Estimated by a model fitted to DFT

Within estimated HSE06, the first-neighbour pair formed by H at an interstitial site and a single F interstitial in ferroelectric orthorhombic HfO2 (remark: shallow levels aren't counted) is found to have a transition level above valence band (+1/0) of 0.91 eV.